Estimates for ideal, clean interfaces

With ML-predicted r2SCAN+rVV10, we obtain for Ta(100)/Pd(110) a work of separation of 5.23 J/m².

Calculations on Fm-3m Au(111) on P213 PdGa(100) with ML-predicted r2SCAN+rVV10 yield a work of separation of 2.16 J/m².

With ML-predicted r2SCAN+rVV10, we obtain for HfN(100)/IrSi(101) a work of separation of 2.7 J/m².

Calculations on NiMnSb(111)/LaZn5(10-10) with ML-predicted r2SCAN+rVV10 yield a work of separation of 2.74 J/m².

With ML-predicted r2SCAN+rVV10, we obtain for Pd(111)/trigonal La2O3(01-11) (remark: this method failed a lab check: work of separation) a work of separation of 1.36 J/m².

With ML-predicted r2SCAN+rVV10, we obtain for I41md NbAs(103) on P-3m1 Ag2F(01-11) a work of separation of 1.38 J/m².

Calculations on Pd3B(110)/NiB(010) with ML-predicted r2SCAN+rVV10 yield a work of separation of 3.4 J/m².

Calculations on SnNb2O6(100)/CoAl2O4(111) with ML-predicted r2SCAN+rVV10 yield a work of separation of 0.81 J/m².

Calculations on tetragonal GeO2(110)/BiCuS2(001) with ML-predicted r2SCAN+rVV10 yield a work of separation of 0.71 J/m².

With ML-predicted r2SCAN+rVV10, we obtain for Sn(101)/LuS(100) a work of separation of 1.23 J/m².

With ML-predicted r2SCAN+rVV10, we obtain for PtSn2(110)/V3Si(100) a work of separation of 2.5 J/m².

With ML-predicted r2SCAN+rVV10, we obtain for TiRe(100)/SiO2(001) (I-42d) (remark: this method failed a lab check: work of separation) a work of separation of 2.49 J/m².

With ML-predicted r2SCAN+rVV10, we obtain for YCu5(0001)/cubic CdSe(100) (remark: this method failed a lab check: work of separation) a work of separation of 1.99 J/m².

Calculations on Al3Sc(111) on SrO(001) (rock salt structure) with ML-predicted r2SCAN+rVV10 (remark: this method failed a lab check: a work of adhesion's change between two substrates) yield a work of separation of 0.79 J/m².

Calculations on Zr(0001)/Pt2Ge3(100) with ML-predicted r2SCAN+rVV10 yield a work of separation of 3.82 J/m².

With ML-predicted r2SCAN+rVV10, we obtain for P6/mmm TaB2(0001) on R-3 ScCl3(0001) (remark: this method failed a lab check: work of separation) a work of separation of 0.35 J/m².